A fitted model's guesses for real and hypothetical materials

With ML-r2SCAN, we obtain for monoclinic double perovskite HoNbO$_{6}$Sr$_{2}$ an electronic permittivity of 4.26.